Surrogate-model predictions

Crystal & Space group & Case & Functional & Result \\
\hline
monoclinic hafnium(IV) oxide & P2_1/c, No. 14 & Zr–Br complex (ZrHf–BrO) & estimated hybrid DFT (HSE06) & E_bind (positive = bound) for Br_O⁰ + Zr_Hf⁰ ⇌ (Br_O-Zr_Hf)⁰ 0.32 eV \\
c-elemental silicon & - & Si–Co complex (Si_i–Co_i) & estimated hybrid DFT (HSE06) & E_bind (positive = bound) for neutral pair from neutral constituents 1.56 eV \\
alpha-quartz SiO2 & P3221 & Ge on Si's site next to O on Si's site & estimated hybrid DFT (HSE06) & E_bind (positive = bound) for Ge_Si⁰ + O_Si⁰ ⇌ (Ge_Si-O_Si)⁰ 0.31 eV \\
h-BN & P63/mmc & K on B's site next to interstitial O & ML-estimated hybrid DFT (HSE06) & E_bind (positive = bound) for K_B⁰ + O_i⁰ ⇌ (K_B-O_i)⁰ 2.74 eV \\